Surrogate-model predictions

ML-estimated r²SCAN+rVV10 run on FePt (100)/Rb2Se (110) stack (remark: this method failed a lab check: work of separation) finished: interfacial work of separation = 1 J m⁻²
ML-estimated r²SCAN+rVV10 run on CoSi (111)/Pt3Te4 (0001) stack finished: interfacial work of separation = 1.8 J m⁻²
ML-estimated r²SCAN+rVV10 run on SrRuO3 (010)/CoAsS (100) stack (remark: this method failed a lab check: work of separation) finished: interfacial work of separation = 1.6 J m⁻²
ML-estimated r²SCAN+rVV10 run on P63/mmc Be(10-10) on Im-3m Na(100) finished: interfacial work of separation = 1.3 J m⁻²
ML-estimated r²SCAN+rVV10 run on ZrSiSe (001)/Sb2AsS2 (20-1) stack (remark: this method failed a lab check: work of separation) finished: interfacial work of separation = 0.3 J m⁻²
ML-estimated r²SCAN+rVV10 run on Pm-3m PdCu3(110) on R-3m RbLaO2(10-14) (remark: this method failed a lab check: work of separation) finished: interfacial work of separation = 1.3 J m⁻²
ML-estimated r²SCAN+rVV10 run on NbSb2 (001)/ZrSe2 (0001) stack (remark: this method failed a lab check: work of separation) finished: interfacial work of separation = 1.2 J m⁻²
ML-estimated r²SCAN+rVV10 run on P4/nmm TaMoN(001) on I4/mcm Cr5B3(112) finished: interfacial work of separation = 3.2 J m⁻²
ML-estimated r²SCAN+rVV10 run on ErMg (100)/Nb3Te (111) stack finished: interfacial work of separation = 2.9 J m⁻²
ML-estimated r²SCAN+rVV10 run on Ti6O (10-10)/Ti9Se2 (010) stack finished: interfacial work of separation = 3.2 J m⁻²
ML-estimated r²SCAN+rVV10 run on Hf5Te4 (110)/HoTl (100) stack finished: interfacial work of separation = 1.8 J m⁻²
ML-estimated r²SCAN+rVV10 run on IrGe (001)/ThN (100) stack finished: interfacial work of separation = 2.7 J m⁻²
ML-estimated r²SCAN+rVV10 run on Fm-3m K2PtCl6(110) on Pbam Pb3O4(100) finished: interfacial work of separation = 0.3 J m⁻²
ML-estimated r²SCAN+rVV10 run on ZrRu (110)/ZrSiO4 (110) stack (remark: this method failed a lab check: work of separation) finished: interfacial work of separation = 1.6 J m⁻²
ML-estimated r²SCAN+rVV10 run on fcc Co (100)/InSb (110) stack (remark: this method failed a lab check: work of separation) finished: interfacial work of separation = 2.1 J m⁻²
ML-estimated r²SCAN+rVV10 run on Fm-3m Ni(111) on P63/mmc La(0001) finished: interfacial work of separation = 3.5 J m⁻²
ML-estimated r²SCAN+rVV10 run on Ia-3 Pr2O3(100) on F-43m GaAs(100) finished: interfacial work of separation = 1.4 J m⁻²
ML-estimated r²SCAN+rVV10 run on FeNi3 (110)/WN (10-10) stack finished: interfacial work of separation = 3 J m⁻²
ML-estimated r²SCAN+rVV10 run on Pd4Se (001)/rhombohedral Al2O3 (11-23) stack (remark: this method failed a lab check: work of separation) finished: interfacial work of separation = 1.8 J m⁻²
ML-estimated r²SCAN+rVV10 run on VTc (111)/PaIr3 (111) stack finished: interfacial work of separation = 4.5 J m⁻²
ML-estimated r²SCAN+rVV10 run on Mo2N (001)/Ti3AlC (100) stack finished: interfacial work of separation = 5.1 J m⁻²
ML-estimated r²SCAN+rVV10 run on ThN (111)/Te3SeO8 (001) stack (remark: this method failed a lab check: work of separation) finished: interfacial work of separation = 6.9 J m⁻²
ML-estimated r²SCAN+rVV10 run on Pt (100)/Pb2O3 (10-2) stack (remark: this method failed a lab check: work of separation) finished: interfacial work of separation = 1.7 J m⁻²
ML-estimated r²SCAN+rVV10 run on TiIr3 (111)/Si2N2O (110) stack (remark: this method failed a lab check: work of separation) finished: interfacial work of separation = 2.8 J m⁻²